A fitted model's guesses.

Calculations on tetragonal InGaSb₂(100) [zincblende (110)] on orthorhombic Al₂TiO₅(010) with ML-r²SCAN+rVV10 with HSE06 band edges yield a valence offset (film less substrate) of 3.9 eV.

With ML-r²SCAN+rVV10 with HSE06 band edges, we obtain for trigonal CaCd₂P₂(0001) on tetragonal CuInSe₂(110) a valence offset (film less substrate) of 0.1 eV.

With ML-r²SCAN+rVV10 with HSE06 band edges, we obtain for trigonal SrMg₂Sb₂(10-11) on rhombohedral ZnTiO₃(0001) a valence offset (film less substrate) of 3.7 eV.

With ML-r²SCAN+rVV10 with HSE06 band edges, we obtain for monoclinic Nb₂O₅(100) on α-SeO₂(100) a valence offset (film less substrate) of 1.0 eV.

Calculations on AcAs(100) (Fm-3m) on cubic Si(100) with ML-r²SCAN+rVV10 with HSE06 band edges yield a valence offset (film less substrate) of 0.1 eV.

Calculations on Cc Ga2Se3(010) on Cmcm InPO4(011) with ML-r²SCAN+rVV10 with HSE06 band edges yield a valence offset (film less substrate) of 2.5 eV.

With ML-r²SCAN+rVV10 with HSE06 band edges, we obtain for rhombohedral RbErO₂(10-14) on monoclinic B₄C(010) (remark: 4f levels left out) a valence offset (film less substrate) of -2.2 eV.

With ML-r²SCAN+rVV10 with HSE06 band edges, we obtain for hexagonal K₃Sb(0001) on orthorhombic AlInN₂(100) [wurtzite (11-20)] a valence offset (film less substrate) of 1.2 eV.

Calculations on X₁-La₂SiO₅(100) on cubic InP(110) with ML-r²SCAN+rVV10 with HSE06 band edges yield a valence offset (film less substrate) of -2.5 eV.

Calculations on hexagonal MoS₂(0001) on orthorhombic YF₃(010) with ML-r²SCAN+rVV10 with HSE06 band edges yield a valence offset (film less substrate) of 5.1 eV.

With ML-r²SCAN+rVV10 with HSE06 band edges, we obtain for cubic CaO(100) on hexagonal MoTe₂(0001) a valence offset (film less substrate) of -0.5 eV.

Calculations on cubic SnTe(100) on tetragonal CuBSe₂(101), fit 2 with ML-r²SCAN+rVV10 with HSE06 band edges yield a valence offset (film less substrate) of 0.7 eV.

With ML-r²SCAN+rVV10 with HSE06 band edges, we obtain for tetragonal Bi₂O₂Se(101) on tetragonal Ga₂AsP(100) [zincblende (110)] a valence offset (film less substrate) of -0.6 eV.

With ML-r²SCAN+rVV10 with HSE06 band edges, we obtain for anti-Ruddlesden–Popper Ca₄Bi₂O(001) on cubic Mg₂Sn(111) a valence offset (film less substrate) of -0.5 eV.

With ML-r²SCAN+rVV10 with HSE06 band edges, we obtain for orthorhombic BaSiN₂(010) on columbite MgNb₂O₆(100) a valence offset (film less substrate) of 3.4 eV.

With ML-r²SCAN+rVV10 with HSE06 band edges, we obtain for rhombohedral IrF₃(01-12) on wurtzite-derived Zn₂PN₃(100) a valence offset (film less substrate) of 0.2 eV.

With ML-r²SCAN+rVV10 with HSE06 band edges, we obtain for tetragonal Cs₂HgO₂(001) on hexagonal ZnO(11-20) a valence offset (film less substrate) of 0.4 eV.

With ML-r²SCAN+rVV10 with HSE06 band edges, we obtain for Pnnm OsP2(101) on I-43d Bi4Si3O12(100), fit 2 a valence offset (film less substrate) of 2.1 eV.

Calculations on cubic CuI(111)B on rhombohedral B(10-11), fit 2 with ML-r²SCAN+rVV10 with HSE06 band edges yield a valence offset (film less substrate) of -0.5 eV.

With ML-r²SCAN+rVV10 with HSE06 band edges, we obtain for cubic Ar(100) on trigonal Si₃N₄(10-10) a valence offset (film less substrate) of -4.5 eV.

With ML-r²SCAN+rVV10 with HSE06 band edges, we obtain for orthorhombic antiperovskite Ba₃GeO(010) on hexagonal WSe₂(0001) a valence offset (film less substrate) of 1.1 eV.

With ML-r²SCAN+rVV10 with HSE06 band edges, we obtain for rhombohedral CaPdF₆(01-12) on cubic HfO₂(110) a valence offset (film less substrate) of -2.3 eV.

Calculations on anti-bixbyite Mg₃P₂(100) on perovskite YScO₃(001) with ML-r²SCAN+rVV10 with HSE06 band edges yield a valence offset (film less substrate) of 2.2 eV.

With ML-r²SCAN+rVV10 with HSE06 band edges, we obtain for cubic AlAs(111)A on rhombohedral GeTe(11-20) a valence offset (film less substrate) of -0.9 eV.